Values estimated by a neural network for known or invented materials (not calculations).

| formula | symmetry | method | ε2 at 633 nm |
|---|---|---|---|
| Al3Tl3Fe8Rh2 | P4/mmm | ML-DFT (r2SCAN) | 19.0 |
| Y2MnSnGe | P4/mmm | ML-DFT (r2SCAN) | 18.1 |
| Zr4Bi5Sb3 | I4/mcm | ML-DFT (r2SCAN) | 26.4 |
| LiNbVMoB6 | Pnma | ML-DFT (r2SCAN) | 20.8 |
| Hf6Mg4Cu2C3 | P-3m1 | ML-DFT (r2SCAN) | 16.7 |
| Ti4B2N3 | P-3m1 | ML-DFT (r2SCAN) | 14.3 |
| Ni2Ag3Au4 | C2/m | ML-DFT (r2SCAN) | 16.3 |
| In2Ga4Cu5Pd5 | R-3m | ML-DFT (r2SCAN) | 9.5 |